Predictions of a model fitted to DFT for possibly hypothetical materials (not calculations)

Task: estimate the ML-r²SCAN result for Mg3MoN4 (P6/mmm).
Answer: estimated band-gap energy 1.27 eV

Task: estimate the ML-r²SCAN result for MgIr8As2 (No. 8).
Answer: estimated band-gap energy 0.00 eV

Q: What does ML-r²SCAN give for CsAgF6 (No. 166)?
A: The electron band mass is 5.6 m0.

Task: estimate the ML-HSE06+SOC result for GaAs0.1875P0.8125/In0.4375Al0.125Ga0.4375P on ZnS0.75Se0.25(110) (remark: this method failed a lab check).
Answer: valence band offset Ev(GaAs0.1875P0.8125) − Ev(In0.4375Al0.125Ga0.4375P) -0.01 eV

Q: What does ML-r²SCAN+D4 give for a (100) slab of orthorhombic HCl?
A: The ionization potential is 8.25 eV.

Task: estimate the ML-r²SCAN result for Li2Sn2Mn2O7 (No. 164).
Answer: electron band mass 0.36 m0

Q: What does ML-r²SCAN+rVV10 give for AlTi4N3 (0001) with an Al5C3N (0001) overlayer, lattice match 2 (remark: this method failed a lab check)?
A: The work of separation is 2.54 J/m².

Q: What does ML-r²SCAN, quasi-harmonic to first order give for CaRh6C4 (No. 191)?
A: The direction-averaged linear expansion coefficient αL(300 K) computed with the r2SCAN functional is 7.8 10⁻⁶/K.

Task: estimate the ML-r²SCAN with HSE06 band edges result for V5Si3 deposited on β-Ga2O3 (001) (remark: this method failed a lab check).
Answer: Schottky barrier to the conduction band 0.18 eV

Task: estimate the ML-r²SCAN with HSE06's shift result for amorphous tantalum tellurium oxide (Ta0.78Te0.22O2.39) (remark: a learned potential made the glass; this method failed a lab check).
Answer: estimated Tauc gap 4.31 eV

Q: What does ML-HSE06+SOC give for the Ga0.5In0.5Sb/In0.3125Al0.6875As0.3125Sb0.6875 heterojunction, pseudomorphic on GaSb(001) (remark: this method failed a lab check)?
A: The valence band offset Ev(In0.5Ga0.5Sb) − Ev(In0.3125Al0.6875As0.3125Sb0.6875) is 0.58 eV.

Task: estimate the ML-r²SCAN+rVV10 result for amorphous lutetium tantalum aluminum oxide (Ta/(Lu+Ta+Al) = 0.33, Al/(Lu+Ta+Al) = 0.07) (remark: a learned potential made the glass).
Answer: elastic modulus (E) 116 GPa

Q: What does ML-HSE06+SOC give for the In0.6875Al0.3125As0.25Sb0.75/Al0.8125Ga0.1875As0.3125Sb0.6875 heterojunction, pseudomorphic on InP(001) (remark: this method failed a lab check)?
A: The valence band offset Ev(In0.6875Al0.3125As0.25Sb0.75) − Ev(Al0.8125Ga0.1875As0.3125Sb0.6875) is 0.51 eV.

Q: What does ML-r²SCAN give for Hf2InSi2 (Immm)?
A: The bare plasma frequency ωpl is 4.18 eV.

Task: estimate the ML-r²SCAN result for a (110) slab of Ta3Au (No. 223).
Answer: vacuum work function 4.36 eV

Q: What does ML-r²SCAN give for Pt3Al4 (No. 148)?
A: The shear modulus of elasticity is 68 GPa.